Estimated by a model fitted to DFT

Q: What does estimated r2SCAN+rVV10 give for Fm-3m Rh2P(110) on Fm-3m TaN(100)?
A: The ideal work of separation is 2.92 J m⁻².

Task: estimate the estimated r2SCAN+rVV10 result for Imma BaAg2(011) on P63/mmc Dy(10-10).
Answer: ideal work of separation 1.43 J m⁻²

Task: estimate the estimated r2SCAN+rVV10 result for R-3m KSmS2(0001) on R-3m Ca2PI(0001).
Answer: ideal work of separation 0.21 J m⁻²

Q: What does estimated r2SCAN+rVV10 give for cubic lead titanate (100) on cubic copper(I) chloride (110)?
A: The ideal work of separation is 0.43 J m⁻².

Task: estimate the estimated r2SCAN+rVV10 result for trigonal tantalum hemicarbide (0001) on trigonal samarium oxysulfide (0001) (remark: this method failed a lab check: work of separation).
Answer: ideal work of separation 2.7 J m⁻²

Task: estimate the estimated r2SCAN+rVV10 result for B2 YAg(111) on columbite calcium metaniobate (100) (remark: this method failed a lab check: work of separation).
Answer: ideal work of separation 2.09 J m⁻²

Q: What does estimated r2SCAN+rVV10 give for Be(0001) on Si-ended V3Si(111) (A15 structure) (remark: this method has passed no lab check, and failed one on pairs that react)?
A: The ideal work of separation is 3.32 J m⁻².

Q: What does estimated r2SCAN+rVV10 give for orthorhombic thallium iodide (010) on cubic sodium selenide (110)?
A: The ideal work of separation is 0.42 J m⁻².

Task: estimate the estimated r2SCAN+rVV10 result for cubic yttrium dihydride (111) on fcc copper(110).
Answer: ideal work of separation 1.91 J m⁻²

Task: estimate the estimated r2SCAN+rVV10 result for B2 TbMg(110) on cubic LaZn(110).
Answer: ideal work of separation 2.01 J m⁻²

Task: estimate the estimated r2SCAN+rVV10 result for P3121 BeF2(10-11) on F-43m GaN(110).
Answer: ideal work of separation 1 J m⁻²

Q: What does estimated r2SCAN+rVV10 give for α-BiNbO<sub>4</sub>(010) on perovskite lanthanum rhodate (110)?
A: The ideal work of separation is 1.34 J m⁻².

Task: estimate the estimated r2SCAN+rVV10 result for hexagonal magnesium(0001) on tetragonal PZT 50/50 (100) [perovskite (110)] (remark: this method failed a lab check: work of separation).
Answer: ideal work of separation 1.8 J m⁻²

Q: What does estimated r2SCAN+rVV10 give for C2/c LuNbO4(010) on P-3m1 Cs2PtC2(11-20)?
A: The ideal work of separation is 0.72 J m⁻².

Q: What does estimated r2SCAN+rVV10 give for Fm-3m K2SiF6(111) on Cmc21 Mg2PN3(100)?
A: The ideal work of separation is 0.43 J m⁻².

Q: What does estimated r2SCAN+rVV10 give for Im-3m Mo(100) on Pm-3m Ti3InN(100)?
A: The ideal work of separation is 4.55 J m⁻².

Task: estimate the estimated r2SCAN+rVV10 result for Ccce AuSn4(010) on Pnma ZrPtGe(001).
Answer: ideal work of separation 2.13 J m⁻²

Q: What does estimated r2SCAN+rVV10 give for fcc aluminum(100) on cubic BaNbO<sub>3</sub>(110)?
A: The ideal work of separation is 1.43 J m⁻².

Task: estimate the estimated r2SCAN+rVV10 result for cubic iridium(111) on cubic MgPd(111).
Answer: ideal work of separation 3.53 J m⁻²

Task: estimate the estimated r2SCAN+rVV10 result for rhombohedral barium hexafluorosilicate (10-10) on tetragonal tribarium silicate (001).
Answer: ideal work of separation 0.79 J m⁻²

Task: estimate the estimated r2SCAN+rVV10 result for orthorhombic SRO(100) on mullite-type Bi<sub>2</sub>Al<sub>4</sub>O<sub>9</sub>(100) (remark: this method failed a lab check: work of separation).
Answer: ideal work of separation 1.97 J m⁻²

Q: What does estimated r2SCAN+rVV10 give for fcc palladium(100) on L12 trinickel silicide (110)?
A: The ideal work of separation is 4.19 J m⁻².

Task: estimate the estimated r2SCAN+rVV10 result for bcc tantalum(111) on rhombohedral LaCuO<sub>3</sub>(01-12).
Answer: ideal work of separation 7.71 J m⁻²

Task: estimate the estimated r2SCAN+rVV10 result for orthorhombic silver(III) oxide (010) on tetragonal hafnium oxide (001).
Answer: ideal work of separation 1.71 J m⁻²

Task: estimate the estimated r2SCAN+rVV10 result for cubic cadmium telluride (111)B on trigonal BaMg<sub>2</sub>As<sub>2</sub>(0001).
Answer: ideal work of separation 0.81 J m⁻²

Task: estimate the estimated r2SCAN+rVV10 result for Pnnm NiSb2(101) on P6/mmm HfB2(10-11).
Answer: ideal work of separation 2.15 J m⁻²

Task: estimate the estimated r2SCAN+rVV10 result for fcc copper(111) on hexagonal magnesium diboride (0001).
Answer: ideal work of separation 3.98 J m⁻²

Q: What does estimated r2SCAN+rVV10 give for hexagonal ruthenium(0001) on chalcopyrite CaGeN<sub>2</sub>(101) (remark: this method failed a lab check: work of separation)?
A: The ideal work of separation is 2.33 J m⁻².

Q: What does estimated r2SCAN+rVV10 give for CsCl-type LiTl(100) on tetragonal titanium trialuminide (101)?
A: The ideal work of separation is 1.89 J m⁻².

Q: What does estimated r2SCAN+rVV10 give for hexagonal Ru<sub>7</sub>B<sub>3</sub>(0001) on trigonal CaCd<sub>2</sub>P<sub>2</sub>(0001) (remark: this method failed a lab check: work of separation)?
A: The ideal work of separation is 2.86 J m⁻².

Q: What does estimated r2SCAN+rVV10 give for I41/amd ThSiO4(110) on I41/amd YVO4(110)?
A: The ideal work of separation is 1.41 J m⁻².

Task: estimate the estimated r2SCAN+rVV10 result for bcc cesium(100) on hexagonal Ru<sub>2</sub>B<sub>3</sub>(10-11).
Answer: ideal work of separation 1.19 J m⁻²